La5Si3 on InAs(001) was studied in ML-r²SCAN with HSE06 band edges (remark: this method failed a lab check), where its n-SBH equals -0.67 eV.
LaIr5 on Si(111) was studied in ML-r²SCAN with HSE06 band edges (remark: this method failed a lab check), where its n-SBH equals 0.56 eV.
Within ML-r²SCAN with HSE06 band edges, PdGe on InAs(001) (remark: this method failed a lab check) is found to have an n-SBH of -0.32 eV.
Within ML-r²SCAN with HSE06 band edges, TiN on Si(001), with segregated Ag (remark: this method failed a lab check) is found to have an n-SBH of 0.57 eV.
Gd3Si5 on AlN(000-1) was studied in ML-r²SCAN with HSE06 band edges (remark: this method failed a lab check; 4f levels left out), where its n-SBH equals 2.46 eV.
RhO2 on Ge(111) was studied in ML-r²SCAN with HSE06 band edges (remark: this method failed a lab check), where its n-SBH equals 0.49 eV.
NiGa on Si(111), with P segregated at the interface was studied in ML-r²SCAN with HSE06 band edges (remark: this method failed a lab check), where its n-SBH equals 0.39 eV.
Pd3P on CdTe(001) was studied in ML-r²SCAN with HSE06 band edges (remark: this method failed a lab check), where its n-SBH equals 0.44 eV.
Within ML-r²SCAN with HSE06 band edges, Cr3Ga on Si(110), with In segregated at the interface (remark: this method failed a lab check) is found to have an n-SBH of 0.41 eV.
Pt2Sn3 on GaN(10-10) was studied in ML-r²SCAN with HSE06 band edges (remark: this method failed a lab check), where its n-SBH equals 1.25 eV.
Within ML-r²SCAN with HSE06 band edges, YAg on AlGaN2(10-10) (remark: this method failed a lab check) is found to have an n-SBH of 1.68 eV.
LuB2 on 3C-SiC(110) was studied in ML-r²SCAN with HSE06 band edges (remark: this method failed a lab check), where its n-SBH equals 0.72 eV.